Calculated results with some random noise added

approximate hybrid DFT (HSE06) predicts that a nearest-neighbor Cd<sub>Ga</sub>–V<sub>N</sub> pair in wurtzite GaN has an E<sub>b</sub> (neutral defects, positive = bound) of 4.56 eV. approximate hybrid DFT (HSE06) predicts that a nearest-neighbor Ca<sub>Al</sub>–Ga<sub>Al</sub> pair in corundum (Al<sub>2</sub>O<sub>3</sub>) has an E<sub>b</sub> ((Ca<sub>Al</sub>-Ga<sub>Al</sub>)<sup>1-</sup> formed from Ca<sub>Al</sub><sup>1-</sup> + Ga<sub>Al</sub><sup>0</sup>, positive = bound) of -0.16 eV. approximate hybrid DFT (HSE06) gives a nearest-neighbor Hf<sub>La</sub>–N<sub>O</sub> pair in A-type La<sub>2</sub>O<sub>3</sub> (remark: a level of Hf_La–N_O(-1) may be missing; a level of Hf_La(0) may be missing) an E<sub>b</sub> ((Hf<sub>La</sub>-N<sub>O</sub>)<sup>1-</sup> formed from Hf<sub>La</sub><sup>0</sup> + N<sub>O</sub><sup>1-</sup>, positive = bound) of 0.42 eV. approximate hybrid DFT (HSE06) predicts that a nearest-neighbor F<sub>i</sub>–H<sub>i</sub> pair in diamond cubic Si has an E<sub>b</sub> (neutral defects, positive = bound) of 1.43 eV.